# Values estimated by a neural network for materials that may not exist (not simulated directly)

When a-As$_{19}$S$_{81}$ is calculated with ML-HSE06 (remark: a learned potential made the glass), the estimated bandgap without tail states is 2.9 eV. When amorphous 47.3HfO$_2$–18.3Al$_2$O$_3$–34.3ZrO$_2$ (mol%) is calculated with ML-r2SCAN (remark: a learned potential made the glass), the dielectric constant κ (static) is 17. We ran ML-r²SCAN+rVV10 with HSE06 band edges on P21/m HfSe3(001) on I4/mmm Sr2TiO4(001) and found that its valence band discontinuity ΔE$_v$ (positive if higher in the film) is -0.1 eV. We ran ML-r²SCAN+rVV10 on As and Zn on each other's sites in Mg6ZnCd3As8 (space group R3m) (charge: 0) and found that its formation energy of a close antisite pair is 1.5 eV. We ran ML-r²SCAN with HSE06 band edges on a VIr$_3$/aluminum phosphide (001) Schottky junction (remark: this method failed a lab check) and found that its φ$_{Bn}$ is 0.7 eV. We ran ML-r2SCAN on La4Zr3S12 (space group R3c) and found that its static k value is 34. When Nb2Sb2Te7 (space group Imm2) is calculated with ML-r²SCAN+rVV10, the bulk modulus B$_0$ is 31 GPa. We ran ML-r2SCAN on SbO(SO$_4$) (space group P-1) and found that its electronic contribution to the dielectric constant is 3.8.